Estimates, from a fitted model

# ML-estimated fundamental band gap [eV]; ML-estimated formation enthalpy [eV/at.]; ML-estimated polycrystalline bulk modulus [GPa]
Ba₂NbHo₀.₇₅Gd₀.₂₅O₆ 3.98, -3.43, 150
Rb₂LiAlCl₆ 7.39, -2.17, 23
B₆Gd₂Mn₉O₂₄Sb₂ 3.18, -2.43, 130
Ba₃F₃BS₃ 3.39, -2.88, 47
SrAg2GeSe4 1.38, -0.77, 41
CuH8S4Br2N8 2.26, 0.07, 13
NaSrSiO₃F 6.68, -3.23, 71
tetragonal Li₂BaSiS₄ (I-42m, No. 121) 4.23, -1.63, 45
Te0.75Se0.25 0.66, -0.04, 20
Zr₀.₂₅Hf₀.₇₅NCl 2.86, -2.09, 52
Sr₀.₈₅Y₀.₁₅B₆ 1.12, -0.45, 160
CaEuTi₂Sb₂O₁₁ 3.01, -2.79, 150
Cs₂RbLaCl₆ 6.59, -2.45, 15
SBr₄ 2.40, -0.13, 9
Ta₀.₂₅P₀.₇₅O₂ 4.36, -2.48, 28
Tl₂HgGeS₄ 2.11, -0.38, 28
Pr₂Sn₃Bi₁₂Te₂₁Se₃ 0.23, -0.40, 38
K₂WCu₂S₄ 2.09, -0.90, 27
Y₄Ti(TeO)₄ 0.22, -2.64, 50
BiHSe 0.75, -0.10, 29
Ag2AsPS5 2.25, -0.24, 27
orthorhombic K₂HgSe₂(H₂O)₂ (Cccm, No. 66) 2.47, -0.91, 19
Na₄GeSe₄ 2.47, -1.06, 23
FeNiGeN₃ 1.14, -0.13, 160
Ba₂.₄Sr₀.₆P₃ClO₁₀ 6.96, -3.09, 63
Cu0.14Ag0.86InTe2 0.96, -0.30, 36
RbSi₂ 1.31, -0.12, 24
Ba₂YTaS₆ 1.68, -2.01, 70
ErAl₂Se₄ 2.36, -1.41, 43
BaFeSn₄O₁₀ 2.32, -2.08, 130
Ge0.855Sn0.095Se 1.13, -0.29, 32
RbMn₄Ga₅Se₁₂ 2.36, -0.86, 33